Estimates for ideal, clean interfaces

- ThS<sub>2</sub> (100) with an Au (100) overlayer: estimated r2SCAN+rVV10 (remark: this method failed a lab check: work of separation) work of separation 0.89 J/m²
- zinc-blende BN (111)B with a Ta<sub>2</sub>AlC (0001) overlayer: estimated r2SCAN+rVV10 (remark: this method failed a lab check: work of separation) work of separation 3.43 J/m²
- K<sub>3</sub>P (0001) with a β-Co (100) overlayer: estimated r2SCAN+rVV10 (remark: this method failed a lab check: work of separation) work of separation 0.53 J/m²
- AgAlTe<sub>2</sub> (110) with a TiGa<sub>3</sub> (101) overlayer: estimated r2SCAN+rVV10 (remark: this method failed a lab check: work of separation) work of separation 1.27 J/m²
- ScPt (110) with a NiSi<sub>2</sub> (110) overlayer: estimated r2SCAN+rVV10 work of separation 2.55 J/m²
- Ir (100) with a Ta (110) overlayer: estimated r2SCAN+rVV10 work of separation 6.69 J/m²
- GeSb<sub>2</sub>Te<sub>4</sub> (0001) with a CuAl<sub>2</sub> (110) overlayer: estimated r2SCAN+rVV10 (remark: this method failed a lab check: work of separation) work of separation 0.65 J/m²
- PbTi<sub>3</sub>O<sub>7</sub> (101) with a Pt<sub>3</sub>Ge<sub>2</sub> (100) overlayer: estimated r2SCAN+rVV10 (remark: this method failed a lab check: work of separation) work of separation 0.83 J/m²
- Al (001) on NiGe (011): estimated r2SCAN+rVV10 (remark: this method has passed no lab check, and failed one on pairs that react) work of separation 2.04 J/m²
- HfPdSn (110) with an Ag (100) overlayer: estimated r2SCAN+rVV10 (remark: this method failed a lab check: work of separation) work of separation 2.35 J/m²
- BaBiO<sub>3</sub> (111) with a BP (110) overlayer: estimated r2SCAN+rVV10 work of separation 2 J/m²
- Y<sub>6</sub>WO<sub>12</sub> (11-20) with a TaN (10-10) [P-6m2] overlayer: estimated r2SCAN+rVV10 (remark: this method failed a lab check: work of separation) work of separation 1.02 J/m²